| Crystal | Symmetry | Functional | Bulk modulus B0 [GPa] |
|---|---|---|---|
| CFe2Ti4 | No. 227 | ML-r2SCAN | 148 |